## Ti2FeSbPtO9 (space group P-31c)
ML-r2SCAN+U results
effective mass of electrons: 5.9 m_e

## CrNaI4 (space group P2/m), (11-2) surface
ML-DFT-r2SCAN results
IP: 6.07 eV